Surrogate-model predictions

{"formula": "cadmium sulfide (110) (F-43m) deposited on thallium bromide (110) (Pm-3m)", "xc": "ML-estimated r2SCAN+rVV10", "work of separation (WoS) [J m⁻²]": 0.63}
{"formula": "titanium disilicide (021) (Cmcm) deposited on lutetium(0001) (P63/mmc)", "xc": "ML-estimated r2SCAN+rVV10", "work of separation (WoS) [J m⁻²]": 3.29}
{"formula": "titanium(10-10) (P63/mmc) deposited on Ca2PI(0001) (R-3m)", "xc": "ML-estimated r2SCAN+rVV10", "remark": "this method failed a lab check: work of separation", "work of separation (WoS) [J m⁻²]": 0.7}
{"formula": "titanium monoboride (001) (Pnma) deposited on cuprous chromite (1-102) (R-3m)", "xc": "ML-estimated r2SCAN+rVV10", "remark": "this method failed a lab check: work of separation", "work of separation (WoS) [J m⁻²]": 3.26}
{"formula": "tantalum carbide (100) (Fm-3m) deposited on tantalum(110) (Im-3m)", "xc": "ML-estimated r2SCAN+rVV10", "work of separation (WoS) [J m⁻²]": 4.2}
{"formula": "Ba3SnO(111) (Pm-3m) deposited on Sr3GaN3(0001) (P63/m)", "xc": "ML-estimated r2SCAN+rVV10", "remark": "this method failed a lab check: work of separation", "work of separation (WoS) [J m⁻²]": 1.44}
{"formula": "tin monoxide (001) (P4/nmm) deposited on Si3Ge(110) (P-4m2) [diamond structure (100)]", "xc": "ML-estimated r2SCAN+rVV10", "work of separation (WoS) [J m⁻²]": 0.97}
{"formula": "ruthenium aluminide (110) on dinickel silicide (100)", "xc": "ML-estimated r2SCAN+rVV10", "remark": "this method has passed no lab check, and failed one on pairs that react", "interfacial cleavage energy [J m⁻²]": 3.77}
{"formula": "molybdenum monocarbide (10-10) (P-6m2) deposited on copper cadmium tin sulfide (001) (I-42m)", "xc": "ML-estimated r2SCAN+rVV10", "remark": "this method failed a lab check: work of separation", "work of separation (WoS) [J m⁻²]": 1.27}
{"formula": "yttrium hexaboride (110) (Pm-3m) deposited on sodium(110) (Im-3m)", "xc": "ML-estimated r2SCAN+rVV10", "work of separation (WoS) [J m⁻²]": 1.6}
{"formula": "P4/mbm Ta3B2(110) on Fm-3m Mg2Si(110)", "xc": "ML-estimated r2SCAN+rVV10", "remark": "this method failed a lab check: work of separation", "work of separation (WoS) [J m⁻²]": 3.08}
{"formula": "titanium disilicide (021) (Cmcm) deposited on copper indium diselenide (101) (I-42d)", "xc": "ML-estimated r2SCAN+rVV10", "remark": "this method failed a lab check: work of separation", "work of separation (WoS) [J m⁻²]": 1.24}